Task: estimate the ML-r2SCAN + spin-orbit coupling result for C15H15SbO4 (P-1).
Answer: conduction spin splitting coefficient α 0.0000 eV Å

Q: What does ML-r2SCAN + spin-orbit coupling give for Cs2PbTe3O12 (R-3m)?
A: The conduction spin splitting coefficient α is 0.0000 eV Å.

Q: What does ML-r2SCAN + spin-orbit coupling give for Ba12Te4SeS3O4 (P21/m)?
A: The conduction spin splitting coefficient α is 0.0000 eV Å.

Task: estimate the ML-r2SCAN + spin-orbit coupling result for Pr2ZnPtO6 (P-1).
Answer: conduction spin splitting coefficient α 0.0000 eV Å

Q: What does ML-r2SCAN + spin-orbit coupling give for Tl2Se3 (thallium(III) selenide) (Imm2)?
A: The conduction spin splitting coefficient α is 0.5075 eV Å.

Task: estimate the ML-r2SCAN + spin-orbit coupling result for CaHf2Mg2Te2O11 (C2/m).
Answer: conduction spin splitting coefficient α 0.0000 eV Å

Task: estimate the ML-r2SCAN + spin-orbit coupling result for Bi16Te21Se3 (P21).
Answer: conduction spin splitting coefficient α 0.9136 eV Å

Q: What does ML-r2SCAN + spin-orbit coupling give for Ge2H6O2N4 (P21/c)?
A: The conduction spin splitting coefficient α is 0.0000 eV Å.

Q: What does ML-r2SCAN + spin-orbit coupling give for KRb2CuO2 (I4/mmm)?
A: The conduction spin splitting coefficient α is 0.0000 eV Å.

Task: estimate the ML-r2SCAN + spin-orbit coupling result for Ba3Ga3N5 (P-1).
Answer: conduction spin splitting coefficient α 0.0000 eV Å

Task: estimate the ML-r2SCAN + spin-orbit coupling result for KAuSeS3 (C2/m).
Answer: conduction spin splitting coefficient α 0.0000 eV Å

Task: estimate the ML-r2SCAN + spin-orbit coupling result for ScSeF (P63/mmc).
Answer: conduction spin splitting coefficient α 0.0000 eV Å

Q: What does ML-r2SCAN + spin-orbit coupling give for K2Te2O7 (C2/c)?
A: The conduction spin splitting coefficient α is 0.0000 eV Å.

Task: estimate the ML-r2SCAN + spin-orbit coupling result for Tl3Cu3OF8 (R-3m).
Answer: conduction spin splitting coefficient α 0.0000 eV Å

Q: What does ML-r2SCAN + spin-orbit coupling give for NaPdPaTe3 (Cmcm)?
A: The conduction spin splitting coefficient α is 0.0000 eV Å.

Task: estimate the ML-r2SCAN + spin-orbit coupling result for FrClO3 (R3m).
Answer: conduction spin splitting coefficient α 0.1240 eV Å

Q: What does ML-r2SCAN + spin-orbit coupling give for YAg3Sc2S6 (C2/m)?
A: The conduction spin splitting coefficient α is 0.0000 eV Å.

Task: estimate the ML-r2SCAN + spin-orbit coupling result for C12H14ZnCl3O2 (P-1).
Answer: conduction spin splitting coefficient α 0.0000 eV Å

Task: estimate the ML-r2SCAN + spin-orbit coupling result for C3H4ON2S (P-1).
Answer: conduction spin splitting coefficient α 0.0000 eV Å

Task: estimate the ML-r2SCAN + spin-orbit coupling result for GaSnIrS2 (Cm).
Answer: conduction spin splitting coefficient α 0.4986 eV Å

Task: estimate the ML-r2SCAN + spin-orbit coupling result for LiGe2AsS6 (C2/c).
Answer: conduction spin splitting coefficient α 0.0000 eV Å

Q: What does ML-r2SCAN + spin-orbit coupling give for LiGeNbO5 (C2/c)?
A: The conduction spin splitting coefficient α is 0.0000 eV Å.

Task: estimate the ML-r2SCAN + spin-orbit coupling result for CaSc2O4 (Cmcm).
Answer: conduction spin splitting coefficient α 0.0000 eV Å

Task: estimate the ML-r2SCAN + spin-orbit coupling result for C11H9F2P3O (C2/c).
Answer: conduction spin splitting coefficient α 0.0000 eV Å

Task: estimate the ML-r2SCAN + spin-orbit coupling result for NiCa2CdF8 (Pmmm).
Answer: conduction spin splitting coefficient α 0.0000 eV Å

Task: estimate the ML-r2SCAN + spin-orbit coupling result for K2MgF4 (I4/mmm).
Answer: conduction spin splitting coefficient α 0.0000 eV Å

Q: What does ML-r2SCAN + spin-orbit coupling give for AgY5Se8 (C2)?
A: The conduction spin splitting coefficient α is 0.0625 eV Å.

Q: What does ML-r2SCAN + spin-orbit coupling give for Ba15SrSn8O32 (Cm)?
A: The conduction spin splitting coefficient α is 0.0564 eV Å.

Q: What does ML-r2SCAN + spin-orbit coupling give for C14H14Nb2 (P-1)?
A: The conduction spin splitting coefficient α is 0.0000 eV Å.

Task: estimate the ML-r2SCAN + spin-orbit coupling result for AgInS2O8 (P2/c).
Answer: conduction spin splitting coefficient α 0.0000 eV Å

Q: What does ML-r2SCAN + spin-orbit coupling give for C5H6N3Br (P-1)?
A: The conduction spin splitting coefficient α is 0.0000 eV Å.

Task: estimate the ML-r2SCAN + spin-orbit coupling result for Pd2SiS6 (Ibam).
Answer: conduction spin splitting coefficient α 0.0000 eV Å